a-SiO2/(Nd,Ge)Ox/a-HfO2 (Nd:Ge = 75:25 in the interlayer) was studied in ML-r2SCAN meta-GGA (remark: a learned potential made the glass; this method failed a lab check; the HfO2 is largely crystalline), where its gate threshold voltage shift equals -0.46 V.
Within ML-HSE06 hybrid DFT, a Pt substitutional on Sb in ordered In0.5Al0.5Sb (#115) (remark: further charges may be stable) is found to have a (0/-) defect level above the top of the valence band of 0.5 eV.
Within ML-r2SCAN meta-GGA, a-SiO2/(Tb,Nd)Ox/a-HfO2 (Tb:Nd = 75:25 in the interlayer) (remark: a learned potential made the glass; this method failed a lab check; the HfO2 is largely crystalline) is found to have a gate threshold voltage shift of -0.46 V.
Within ML-r2SCAN+U, Ti3Al3SiMoO12 (#2) is found to have an estimated band gap Eg of 1.0 eV.
Within ML-r2SCAN+rVV10, amorphous Sn63Sc16In14Zn7 oxide (remark: a learned potential made the glass) is found to have a formation energy of -2.0 eV/atom.
LiMo6Cl13 (lithium molybdenum chloride) (#2) (at T = 300 K) was studied in ML-r2SCAN+U+rVV10, where its κL (isotopically pure) equals 0.8 W/(m·K).
Within ML-r2SCAN+rVV10, Pna21 CdP2(100) on Pnma TcP3(100) (remark: this method failed a lab check) is found to have a W_sep of 1.2 J/m^2.
Within ML-HSE06 hybrid DFT, Li vacancy in LiCa2C3H (P4/mbm) (remark: further charges may be stable) is found to have a (0/-) defect level above the top of the valence band of 0.0 eV.